A fitted model's guesses for possibly hypothetical materials:

Formula	Symmetry	Functional	Im ε_inter at ħω = 2 eV
Y3CS2	Immm	ML-r²SCAN	2.83